formula & space group & functional & remark & estimated band-gap energy [eV] \\
\hline
Dy2MnPtO6 & P21/c & ML-HSE06 & 4f levels left out & 2.78 \\
CaY2Te4 & Imma & ML-HSE06 & - & 1.28 \\
BaFe$_2$F$_7$ & P$\bar{1}$, #2 & ML-HSE06 & - & 1.17 \\
Cs$_8$Li$_4$Ga$_3$InSb$_8$ & C2, #5 & ML-HSE06+D3 & - & 1.30 \\
CeTeCl & P4/nmm & ML-HSE06 & - & 1.19 \\
Ag$_2$Cu$_3$Br$_8$ & P$\bar{1}$, #2 & ML-HSE06 & - & 1.28 \\
Y4SnAsS2 & Imma & ML-HSE06 & - & 0.00 \\
Pb$_5$TeS$_4$ & P$\bar{1}$, #2 & ML-HSE06 & - & 1.08 \\
BaCoTeO$_6$ & C2, #5 & ML-HSE06 & - & 3.08 \\
NaLiY2F8 & Cmcm & ML-HSE06 & - & 9.40 \\
Mn3BiAl & P21/m & ML-HSE06 & - & 0.00 \\
Bi$_4$ZnSe$_7$ & P$\bar{3}$m1, #164 & ML-HSE06 & - & 0.86 \\
Li$_3$Sn$_3$Au$_2$Cl$_{11}$ & P$\bar{1}$, #2 & ML-G0W0 with spin-orbit coupling & - & 4.04 \\
actinium oxychloride (AcOCl) & P4/nmm, #129 & ML-HSEsol & - & 5.82 \\
Gd$_7$Ni$_4$Sb$_7$ & R3, #146 & ML-HSE06 & - & 0.19 \\
CaAl2Ge2O8 & P-1 & ML-HSE06 & - & 5.70 \\